Surrogate-model predictions

Formula, Theory, Remark, Work of separation W_sep [J/m²]
P63/mmc Lu(0001) on Cmcm HfSi2(001), ML-predicted r2SCAN+rVV10, -, 3.21
FePd(101) on In2Si2O7(010), ML-predicted r2SCAN+rVV10, this method failed a lab check: work of separation, 1.69
P4/nmm LaOF(100) on F-43m ZnSe(110), ML-predicted r2SCAN+rVV10, -, 1.18
TiRe(111) on Sn(100), ML-predicted r2SCAN+rVV10, -, 3.37
BeSe(100) on ScAlN2(010) [wurtzite (10-10)], ML-predicted r2SCAN+rVV10, -, 2.57
Mo2GaC(0001) on Pd7Se4(010), ML-predicted r2SCAN+rVV10, -, 3.69
Nb3Ge(100) on SnO2(110), ML-predicted r2SCAN+rVV10, this method failed a lab check: work of separation, 2.78
CsF(100) on SrSnO3(010), ML-predicted r2SCAN+rVV10, -, 1.48
V2GaC(10-10) on In(101), ML-predicted r2SCAN+rVV10, -, 1.48
PtSn2(111) on VB2(10-11), ML-predicted r2SCAN+rVV10, -, 1.52
Bi2Ru2O7(111) on ZrSiSe(001), ML-predicted r2SCAN+rVV10, -, 0.52
Au(111) on rhombohedral Ga2O3(0001), ML-predicted r2SCAN+rVV10, this method failed a lab check: work of separation, 0.92
trigonal Pr2O3(0001) on LuN(100), ML-predicted r2SCAN+rVV10, -, 1.26
CaMg2Sb2(0001) on CaS(100), ML-predicted r2SCAN+rVV10, -, 0.75
ZnIn2Te4(100) on AlSb(100), ML-predicted r2SCAN+rVV10, -, 1.05
Pm-3m SrTl(100) on Cmce CoGe2(111), ML-predicted r2SCAN+rVV10, -, 1.84
BaSrTi2O6(110) [perovskite (100)] on SrHfO3(010), ML-predicted r2SCAN+rVV10, -, 3.1
HfSi2(001) on AlN(11-20), ML-predicted r2SCAN+rVV10, this method failed a lab check: work of separation, 2.03
La(001)–Sn-terminated Zr2SnC(0001) interface, ML-predicted r2SCAN+rVV10, "this method has passed no lab check, and failed one on pairs that react", 2.7
P4/mmm CuAu(110) on R-3m Ge4As2Te7(0001), ML-predicted r2SCAN+rVV10, this method failed a lab check: work of separation, 1.17
TaN(10-10) (P-62m) on PtSb(10-10), ML-predicted r2SCAN+rVV10, -, 2.17
BiFeO3(11-20) on perovskite CaSnO3(100), ML-predicted r2SCAN+rVV10, -, 3.1
Co(0001)–TaSi2(0001) interface, ML-predicted r2SCAN+rVV10, "this method has passed no lab check, and failed one on pairs that react", 4.45
Ni(110) on Bi(01-12), ML-predicted r2SCAN+rVV10, -, 2.55